Provenance: each value below was estimated by a machine-learned model emulating the named method, and none was calculated or measured. Some random noise has been added.

In surrogate HSE06, the Eb (neutral pair from neutral constituents, positive = bound) associated with Cu on Ge's site next to interstitial Cr in zinc-blende SiGe (F-43m, an ordered alloy) is about 2.21 eV.
The predicted binding energy of the complex (energy released on pairing) for neutral defects for a Nb(i)-Pt(i) pair in germanium, using surrogate HSE06, is 0.8 eV.
The table lists the surrogate HSE06 E_bind (neutral pair from neutral constituents, isolated defects minus complex) for Pt on a lattice site paired with interstitial Au in diamond-cubic Ge as 0.75 eV.
Q: What is the surrogate HSE06 overall cluster binding energy (all species neutral, positive when more stable than the fully separated parts) for a vacancy decorated with one Ga and two As on adjacent substitutional sites in diamond-cubic Ge (Fd-3m)? A: 4.1 eV.
[surrogate HSE06] The association energy (neutral pair from neutral constituents, positive means attraction) for the Pt_i–Pt_Ge complex in zinc-blende Si0.5Ge0.5 (an ordered alloy) is 1.6 eV.
The surrogate HSE06 result for the interstitial binding energy (relative to the existing neutral cluster and a distant neutral interstitial, positive if bound) of a complex of one vacancy and two Ga on adjoining lattice sites in α-germanium after capturing Ta at an interstitial site is about 2.9 eV.
The predicted trap binding energy (last interstitial only, all species neutral, positive if trapped) for the dopant-decorated vacancy Sn3V in diamond-cubic germanium (Fd-3m) with interstitial Hf attached, using surrogate HSE06, is 2.37 eV.
If you need the incremental interstitial binding energy for the Ti_i defect trapped by a vacancy decorated with three Se on adjacent substitutional sites in Si (remark: all defects neutral), surrogate HSE06 gives 1.73 eV.
Our surrogate HSE06 estimate of the association energy (positive if bound) for neutral pair from neutral constituents for a carbon–silver defect pair (C_i–Ag_Si) in zinc-blende Si0.5Ge0.5 (F-43m, ordered alloy) is 0.6 eV.
In surrogate HSE06, the pairing energy (neutral defects, energy cost of separating the pair) associated with H on Ge's site next to Ni on Ge's site in diamond-cubic Ge (Fd-3m) is about 0.7 eV.
If you need the association energy (isolated defects minus complex) for neutral defects for Te on Si's site next to interstitial Cl in diamond cubic Si (Fd-3m), surrogate HSE06 gives 0.2 eV.
The predicted binding energy (energy cost of separating the pair) for neutral defects for the complex formed by an interstitial B atom and Mn at the Ge position in zincblende SiGe (ordered alloy structure), using surrogate HSE06, is 3.3 eV.
Question: For a pair made of a substitutional Li impurity at the Ge site and a substitutional Mn impurity at the Ge site (Li_Ge–Mn_Ge) in zincblende GeSi (an ordered alloy), what is the binding energy (neutral defects, positive if bound) in surrogate HSE06? Answer: 1.2 eV.
